amorphous GeAsSe (atomic ratio Ge:As:Se = 8:51:41) by ML-r2SCAN with HSE06's shift (remark: a learned potential made the glass; this method failed a lab check) -> estimated optical gap E<sub>opt</sub> from Tauc extrapolation 1.3 eV
amorphous GeSiAs (atomic ratio Ge:Si:As = 43:19:38) by ML-r2SCAN with HSE06's shift (remark: a learned potential made the glass; this method failed a lab check) -> estimated optical gap E<sub>opt</sub> from Tauc extrapolation 0.8 eV
amorphous TiS (atomic ratio Ti:S = 22:78) by ML-r2SCAN with HSE06's shift (remark: a learned potential made the glass; this method failed a lab check) -> estimated optical gap E<sub>opt</sub> from Tauc extrapolation 1.8 eV
amorphous SnGeS (atomic ratio Sn:Ge:S = 52:21:27) by ML-r2SCAN with HSE06's shift (remark: a learned potential made the glass; this method failed a lab check) -> estimated optical gap E<sub>opt</sub> from Tauc extrapolation 0.3 eV
amorphous Mo78B22 oxynitride with 30% N by ML-r2SCAN with HSE06's shift (remark: a learned potential made the glass; this method failed a lab check) -> estimated optical gap E<sub>opt</sub> from Tauc extrapolation 3.2 eV
amorphous Ag6Al5Te76S13 by ML-r2SCAN with HSE06's shift (remark: a learned potential made the glass; this method failed a lab check) -> estimated optical gap E<sub>opt</sub> from Tauc extrapolation 0.5 eV
amorphous Al–B–Ge–O–N (27.8 at.% Al, 13.4 at.% B, 3.6 at.% Ge, 27.6 at.% O and 27.6 at.% N) by ML-r2SCAN with HSE06's shift (remark: a learned potential made the glass; this method failed a lab check) -> estimated optical gap E<sub>opt</sub> from Tauc extrapolation 4.5 eV
amorphous Ba69Ti24Zr7 oxide by ML-r2SCAN with HSE06's shift (remark: a learned potential made the glass; this method failed a lab check) -> estimated optical gap E<sub>opt</sub> from Tauc extrapolation 4.5 eV
amorphous Al–B–Na–Sc–O (31.8 at.% Al, 5 at.% B, 3.3 at.% Na, 1.2 at.% Sc and 58.7 at.% O) by ML-r2SCAN with HSE06's shift (remark: a learned potential made the glass; this method failed a lab check) -> estimated optical gap E<sub>opt</sub> from Tauc extrapolation 5.9 eV
amorphous Hf–Y–Mg–O–N (25.6 at.% Hf, 8.3 at.% Y, 7.4 at.% Mg, 34 at.% O and 24.7 at.% N) by ML-r2SCAN with HSE06's shift (remark: a learned potential made the glass; this method failed a lab check) -> estimated optical gap E<sub>opt</sub> from Tauc extrapolation 3.5 eV
amorphous B–Mg–O (28 at.% B, 15.1 at.% Mg and 57 at.% O) by ML-r2SCAN with HSE06's shift (remark: a learned potential made the glass; this method failed a lab check) -> estimated optical gap E<sub>opt</sub> from Tauc extrapolation 6.8 eV
amorphous GeTeS (atomic ratio Ge:Te:S = 51:30:19) by ML-r2SCAN with HSE06's shift (remark: a learned potential made the glass; this method failed a lab check) -> estimated optical gap E<sub>opt</sub> from Tauc extrapolation 0.5 eV
amorphous Mg–Y–O (41.5 at.% Mg, 6.8 at.% Y and 51.7 at.% O) by ML-r2SCAN with HSE06's shift (remark: a learned potential made the glass; this method failed a lab check) -> estimated optical gap E<sub>opt</sub> from Tauc extrapolation 4.5 eV
amorphous Zr–Ge–W–Sn–O (16.8 at.% Zr, 7 at.% Ge, 4.8 at.% W, 3.2 at.% Sn and 68.3 at.% O) by ML-r2SCAN with HSE06's shift (remark: a learned potential made the glass; this method failed a lab check) -> estimated optical gap E<sub>opt</sub> from Tauc extrapolation 4.4 eV
amorphous SnSbSe (atomic ratio Sn:Sb:Se = 20:35:45) by ML-r2SCAN with HSE06's shift (remark: a learned potential made the glass; this method failed a lab check) -> estimated optical gap E<sub>opt</sub> from Tauc extrapolation 0.6 eV
amorphous Ta–Zn–Al–O (24.4 at.% Ta, 3.4 at.% Zn, 3.1 at.% Al and 69.1 at.% O) by ML-r2SCAN with HSE06's shift (remark: a learned potential made the glass; this method failed a lab check) -> estimated optical gap E<sub>opt</sub> from Tauc extrapolation 4.7 eV